Estimates, from a fitted model

In contrast, UAu2Ge2 (I4/mmm, #139) has an ML-estimated volume per atom of 18.93 Å³.